# Predictions of a model fitted to DFT

[ML-HSE06] Al2ZnP2S (space group Cmc21): estimated energy band gap = 2.91 eV
[ML-r2SCAN] AlBiS3 (space group R3c), (01-12) slab: surface energy per unit area = 0.32 J m-2
[ML-HSE06 + spin-orbit coupling] Ga0.5Al0.5As/AlAs heterojunction on a (001) In0.75Al0.25As substrate (remark: this method failed a lab check): conduction band discontinuity ΔE_c (positive if higher in AlAs) = -0.03 eV
[ML-r2SCAN+rVV10] IrAgK2Br6 (space group P-3m1), (01-11) slab: VBM depth below vacuum = 5.66 eV
[ML-r2SCAN] Ag24N3ClF48 (space group R-3) (remark: without LO-TO splitting): highest-frequency Γ mode without LO–TO splitting = 807 cm^-1
[ML-r2SCAN+rVV10 with HSE06 band edges] monoclinic In6S7(001) on top of cubic InP(100): valence band discontinuity ΔE_v (positive if higher in In6S7) = 0.39 eV
[an ML model of the study of a defect (r2SCAN+rVV10, against HSE06's band edges)] MgCs6S4 (space group P63mc), point defect Cl_S (remark: further charges may be stable): defect formation energy E_f (E_F at midgap, most favorable chemical potentials) = -0.29 eV
[ML-r2SCAN] VCa5P4 (space group Cm): formation energy per atom = -1.14 eV atom⁻¹
[ML-r2SCAN] Mo2Cu2Tl3Br7 (space group P1): estimated energy band gap = 1.71 eV
[ML-r2SCAN+rVV10] monolayer BiOBr on NbN(100): work of adhesion W_adh for rigid separation = 0.69 J m-2
[ML-r2SCAN with HSE06's shift] glassy Ta0.6Zr0.21Al0.15Si0.04O2.225 (remark: a learned potential made the glass; this method failed a lab check): estimated Tauc optical gap = 4.81 eV
[ML-r2SCAN] ZnPb3O4 (space group P213), (110) slab: surface energy per unit area = 0.31 J m-2